compound; functional; shortest interatomic distance across the interface [angstrom]
P63/mmc MoS2(0001) on P6/mmm HfNi2(10-11); ML-r²SCAN+rVV10; 2.17
ZnGeO3 (0001)/Al (111) [Fd-3m] interface; ML-r²SCAN+rVV10; 1.86
Ag2GeS3 (110)/CaMg2N2 (0001) interface; ML-r²SCAN+rVV10; 1.91
Ca4Bi2O (001)/AgCd2GaS4 (110) interface; ML-r²SCAN+rVV10; 2.70
CaF2 (110)/NdRhO3 (100) interface; ML-r²SCAN+rVV10; 2.19
Ni3Se2 (10-11)/monoclinic Ga2O3 (100) interface; ML-r²SCAN+rVV10; 2.41
Fddd BaAu2P4(001) on C2/m TaSb2(20-1); ML-r²SCAN+rVV10; 2.51
AgCoO2 (10-10)/Bi2TeO6 (010) interface; ML-r²SCAN+rVV10; 1.98
P6/mmm LaZn5(11-21) on R-3m CuGaO2(01-12); ML-r²SCAN+rVV10; 2.07
hexagonal C (0001)/TiNiSn (110) interface; ML-r²SCAN+rVV10; 2.54
Cmcm Ca3VN3(100) on Fm-3m SrPo(100); ML-r²SCAN+rVV10; 2.55
YNi2 (111)/Al4C3 (0001) interface; ML-r²SCAN+rVV10; 2.14
MgO2H2 (0001)/CuGaS2 (101) interface, lattice match 2; ML-r²SCAN+rVV10; 2.26
GdNbO4 (010)/SnS2 (0001) interface; ML-r²SCAN+rVV10; 3.00
Ga2AsP (100) [zincblende (110)]/ZnPtF6 (01-12) interface; ML-r²SCAN+rVV10; 1.87
CaF2 (111)/RbSmSe2 (0001) interface; ML-r²SCAN+rVV10; 3.02